Surrogate-model predictions

- BaAg2(011) (Imma)/HoHg(100) (Pm-3m): estimated r2SCAN+rVV10 work of separation 1.56 J/m²
- Hf3AlN(001) (Cmcm)/Sn(100) (I41/amd): estimated r2SCAN+rVV10 work of separation 2.47 J/m²
- CuZn(110)/Si3N4(0001) (α-silicon nitride type) interface: estimated r2SCAN+rVV10 (remark: this method failed its lab check) work of separation 1.43 J/m²
- AgAlSe2(101) (I-42d)/CaNb2O4(100) (Pbcm): estimated r2SCAN+rVV10 work of separation 1.1 J/m²
- Pa(110) (I4/mmm)/ErMg(100) (Pm-3m): estimated r2SCAN+rVV10 work of separation 2.63 J/m²
- LuMg(110) (Pm-3m)/Rb2SnCl6(110) (Fm-3m): estimated r2SCAN+rVV10 (remark: this method failed a lab check: work of separation) work of separation 1.55 J/m²
- HfTe3(001) (P21/m)/Ti6Ge5(011) (Ibam): estimated r2SCAN+rVV10 work of separation 1.94 J/m²
- Ni3Sn4(100) (C2/m)/Rh(111) (Fm-3m): estimated r2SCAN+rVV10 work of separation 3.27 J/m²
- HfIr3(110) (Pm-3m)/Ca2PI(10-14) (R-3m): estimated r2SCAN+rVV10 (remark: this method failed a lab check: work of separation) work of separation 2.07 J/m²
- P-3m1 SrMg2Sb2(0001) on P4/nmm LaCuOSe(101): estimated r2SCAN+rVV10 work of separation 0.88 J/m²
- Ce(001)/Al2O3(01−12) (corundum type) interface: estimated r2SCAN+rVV10 (remark: this method failed a lab check: a work of adhesion's change between two substrates) work of separation 1.77 J/m²
- Cmcm BaPd(111) on I4/mcm Ni2B(101): estimated r2SCAN+rVV10 work of separation 2.34 J/m²
- Mg(10-10) (P63/mmc)/AlN(0001)B (P63mc): estimated r2SCAN+rVV10 (remark: this method failed a lab check: work of separation) work of separation 2.23 J/m²
- Cs(111) (Im-3m)/Ag2BaS2(0001) (P-3m1): estimated r2SCAN+rVV10 (remark: this method failed a lab check: work of separation) work of separation 0.45 J/m²
- PdSe2(001) (Pbca)/AuBr(001) (P42/ncm): estimated r2SCAN+rVV10 work of separation 0.31 J/m²
- ZrSi2(010) (Cmcm)/PtGe(011) (Pnma): estimated r2SCAN+rVV10 work of separation 2.78 J/m²
- I-42d AgGaSe2(101) on I4/mmm Ba2PbO4(001): estimated r2SCAN+rVV10 work of separation 0.85 J/m²
- Sc2S3(001) (Fddd)/YNiBi(110) (F-43m): estimated r2SCAN+rVV10 work of separation 1.03 J/m²
- Cu(111)/spinel-type ZnAl2O4(001) interface: estimated r2SCAN+rVV10 (remark: this method failed a lab check: a work of adhesion's change between two substrates) work of separation 0.93 J/m²
- P-3m1 Ag2BaS2(10-11) on P-1 HfZrO4(101) [baddeleyite (-101)]: estimated r2SCAN+rVV10 work of separation 0.88 J/m²
- Co(100) (Fm-3m)/W(110) (Pm-3n): estimated r2SCAN+rVV10 work of separation 5.08 J/m²
- PdHg(111) (P4/mmm)/VP(10-10) (P63/mmc): estimated r2SCAN+rVV10 work of separation 2.11 J/m²
- Pm-3m HoMg(100) on Pm-3m YbHg(100): estimated r2SCAN+rVV10 work of separation 2.73 J/m²
- P21/m Pt6Si5(001) on P4/mmm BaNb4O6(100): estimated r2SCAN+rVV10 work of separation 2.84 J/m²
- YNi2(110) (Fd-3m)/Cu(111) (Fm-3m): estimated r2SCAN+rVV10 work of separation 3.36 J/m²
- V(110)/Ti-ended aluminium diboride-type TiB2(0001) interface: estimated r2SCAN+rVV10 (remark: this method has passed no lab check, and failed one on pairs that react) work of separation 4.86 J/m²
- W(110) (Pm-3n)/LaS(100) (Fm-3m): estimated r2SCAN+rVV10 work of separation 2.2 J/m²
- LiGa(111) (Fd-3m)/NiPS3(001) (C2/m): estimated r2SCAN+rVV10 (remark: this method failed a lab check: work of separation) work of separation 0.66 J/m²
- Na2HgO2(001) (I4/mmm)/ScPdSb(100) (F-43m): estimated r2SCAN+rVV10 work of separation 0.62 J/m²
- C2/m Ni3Sn4(100) on P42/mnm IrO2(110): estimated r2SCAN+rVV10 work of separation 2.44 J/m²
- KNO3(11-20) (R3m)/CaMg2As2(10-11) (P-3m1): estimated r2SCAN+rVV10 work of separation 0.49 J/m²
- Co2MnGe(110) (Fm-3m)/Sc2Se3(001) (Fddd): estimated r2SCAN+rVV10 (remark: this method failed a lab check: work of separation) work of separation 1.48 J/m²